Predictions of a model fitted to DFT for materials that may not exist

Calculations on SrGe(SiO<sub>3</sub>)<sub>2</sub> (R-3) (at 300 K) with ML-r2SCAN yield a monoisotopic lattice thermal conductivity of 5.0 W/m-K.
With ML-r2SCAN, we obtain for RaSeO<sub>4</sub> (R-3) (at 300 K) a monoisotopic lattice thermal conductivity of 1.14 W/m-K.
Calculations on LiCaAl<sub>4</sub>GaP<sub>6</sub> (Cmc2<sub>1</sub>) (at 300 K) with ML-r2SCAN+rVV10 yield a monoisotopic lattice thermal conductivity of 9.5 W/m-K.
Calculations on lithium gallate (Pna2<sub>1</sub>) (at 300 K) with ML-r2SCAN yield a monoisotopic lattice thermal conductivity of 23.1 W/m-K.
Calculations on BeCd<sub>3</sub>O<sub>4</sub> (Cmmm) with ML-r2SCAN yield a lattice contribution to the thermal conductivity at 300 K (directional average, single isotope per element, r2SCAN + BTE) of 4.2 W/m-K.
With ML-r2SCAN+U, we obtain for strontium aluminate (C2) (at 300 K) a monoisotopic lattice thermal conductivity of 2.31 W/m-K.
With ML-r2SCAN+U, we obtain for MnHAsO<sub>4</sub>·H<sub>2</sub>O (P2<sub>1</sub>) (at 300 K) a monoisotopic lattice thermal conductivity of 2.43 W/m-K.
Calculations on Ga<sub>3</sub>AsP<sub>2</sub> (P6<sub>3</sub>mc) with ML-r2SCAN+rVV10 yield a lattice contribution to the thermal conductivity at 300 K (directional average, single isotope per element, r2SCAN + BTE) of 55 W/m-K.
Calculations on K<sub>2</sub>AuSb<sub>2</sub> (Cmcm) (temperature: 300) with ML-r2SCAN+rVV10 yield a lattice contribution to the thermal conductivity at 300 K (directional average, single isotope per element, r2SCAN + BTE) of 0.46 W/m-K.
With ML-r2SCAN+U+rVV10, we obtain for Co<sub>2</sub>(TeS<sub>3</sub>)Cl<sub>2</sub> (R-3m) (at 300 K) a monoisotopic lattice thermal conductivity of 4.7 W/m-K.
Calculations on Ga8Te3S5 (R3m) with ML-r2SCAN yield a lattice contribution to the thermal conductivity at 300 K (directional average, single isotope per element, r2SCAN + BTE) of 8.9 W/m-K.
Calculations on Ca<sub>2</sub>Zn<sub>3</sub>Ga<sub>6</sub>Hg<sub>2</sub>O<sub>16</sub> (P2<sub>1</sub>2<sub>1</sub>2<sub>1</sub>) (at 300 K) with ML-r2SCAN yield a monoisotopic lattice thermal conductivity of 2.04 W/m-K.
With ML-r2SCAN, we obtain for Zn2GeSiP4 (I-4) (at 300 K) a monoisotopic lattice thermal conductivity of 33 W/m-K.
With ML-r2SCAN, we obtain for RbLiMo2As2O12 (P1) (at 300 K) a monoisotopic lattice thermal conductivity of 1.44 W/m-K.
With ML-r2SCAN, we obtain for AgZrSi<sub>2</sub>O<sub>7</sub> (C2) (at 300 K) a monoisotopic lattice thermal conductivity of 2.32 W/m-K.
Calculations on Gd3FeO6 (Cmc21) (temperature: 300) with ML-r2SCAN yield a lattice contribution to the thermal conductivity at 300 K (directional average, single isotope per element, r2SCAN + BTE) of 4.7 W/m-K.
Calculations on Ba<sub>2</sub>AgF<sub>6</sub> (Cmce) (at 300 K) with ML-r2SCAN yield a monoisotopic lattice thermal conductivity of 1.39 W/m-K.
With ML-r2SCAN, we obtain for YSbO4 (C2/c) a lattice contribution to the thermal conductivity at 300 K (directional average, single isotope per element, r2SCAN + BTE) of 7.1 W/m-K.
Calculations on Tl<sub>2</sub>BaMo<sub>2</sub>O<sub>8</sub> (R-3m) (at 300 K) with ML-r2SCAN+U yield a monoisotopic lattice thermal conductivity of 0.63 W/m-K.
Calculations on H<sub>11</sub>C<sub>9</sub>N<sub>9</sub>O<sub>7</sub> (C2/c) (temperature: 300) with ML-r2SCAN yield a lattice contribution to the thermal conductivity at 300 K (directional average, single isotope per element, r2SCAN + BTE) of 1.74 W/m-K.
Calculations on BiFeWO<sub>6</sub> (Pna2<sub>1</sub>) (at 300 K) with ML-r2SCAN+U yield a monoisotopic lattice thermal conductivity of 2.44 W/m-K.
With ML-r2SCAN+rVV10, we obtain for MgInSbSe (R3m) a lattice contribution to the thermal conductivity at 300 K (directional average, single isotope per element, r2SCAN + BTE) of 7.4 W/m-K.
With ML-r2SCAN, we obtain for strontium copper tungstate (Cm) a lattice contribution to the thermal conductivity at 300 K (directional average, single isotope per element, r2SCAN + BTE) of 2.40 W/m-K.
Calculations on Al<sub>3</sub>O<sub>4</sub>(OH) (P1) (temperature: 300) with ML-r2SCAN yield a lattice contribution to the thermal conductivity at 300 K (directional average, single isotope per element, r2SCAN + BTE) of 21.6 W/m-K.